Estimates from a network trained on simulations (not first-principles results):

ML-r2SCAN+rVV10 run on monoclinic Ta2SnMoAs2P2O16 (P2_1/m) finished: effective mass of holes = 7.3 m₀
ML-r2SCAN+rVV10 run on trigonal cesium sodium protactinium bromide CsNaPaBr6 (P-31c) finished: effective mass of holes = 48 m₀
ML-HSE06 with spin-orbit coupling where it matters, averaged at 300 K, over all directions run on Ca3AsN (I4122) finished: average effective mass of holes with the HSE06 hybrid functional = 0.60 m₀
ML-r²SCAN run on tetragonal SrTaO2N (I4/mcm) finished: effective mass of holes = 0.51 m₀